# Predictions of a model fitted to DFT for known or invented materials

[ML-r²SCAN] Y4Mn3Pd [Pm]: reflectance (λ = 650 nm) = 54.4 %
[ML-r²SCAN] AgNbTe3 [Cmcm]: reflectance (λ = 650 nm) = 43.2 %